| crystal | space group | case | method | remark | result |
|---|---|---|---|---|---|
| Na9NbW3O11F10 | P-31m, #162 | - | ML-r²SCAN | - | largest gap in the vibrational density of states (VDOS) 153 cm⁻¹ |
| La4Pd3Zn | Pmm2, #25 | - | ML-r²SCAN | - | ρλ 17.2 ×10⁻¹⁶ Ω m² |
| Na2RhH2F8 | C2/m, #12 | - | ML-r2SCAN+U | - | c_v at 298 K 0.803 J g⁻¹ K⁻¹ |
| Y2CoPt | Fm-3m, #225 | - | ML-r²SCAN | - | imaginary dielectric function ε_2 (interband only) at 1.25 eV 18.3 |
| C13H10I2N2O | C2/c, #15 | - | ML-r2SCAN+rVV10 shifted to the HSE06 gap | - | double refraction at long wavelengths 0.38 |
| BiSiSe3 | P-31m, #162 | at 300 K | ML-r2SCAN+rVV10 | - | lattice thermal conductivity (k_L) 2.90 W m-1 K-1 |
| SrGaSe3 | Pbca | - | ML-r2SCAN+rVV10 | - | magnetization M 0.000 μB/atom |
| ZnCu2Ni2Bi3 | P63mc, #186 | - | ML-r²SCAN | - | absorption cross section per unit volume of a small sphere in water from 700 to 1350 nm 4.28 μm²/μm³ |
| LiTl2As | P21/m, #11 | - | ML-r²SCAN | - | E 24.0 GPa |
| Mg2ReAgN4 | Pmn21, #31 | - | ML-r²SCAN | - | elastic stiffness C11 189 GPa |
| CsBaAgBr4 | C2/c, #15 | - | ML-r2SCAN+rVV10 shifted to the HSE06 gap | - | double refraction at long wavelengths 0.042 |
| Li2BiSbS4 | Pmn21, #31 | - | ML-r2SCAN shifted to the HSE06 gap | - | photovoltaic efficiency limit of a 0.5 μm film from direct optical transitions 13.5 % |
| CaTi4Nb5 | P-62m, #189 | - | ML-r²SCAN | - | color coordinate L* 79.7 |
| ZnZrNb2O8 | P2, #3 | - | ML-r²SCAN | - | F_vib(200 K) 57.9 meV atom⁻¹ |
| Mg2SiO4 | R-3, #148 | - | ML-r2SCAN shifted to the HSE06 gap | - | n(E ⊥ c) at 589 nm 1.56 |
| amorphous Bi0.53Nb0.32Hf0.15O1.895 | - | - | ML-r2SCAN+rVV10 | a learned potential made the glass | average coordination number of the cations 5.72 |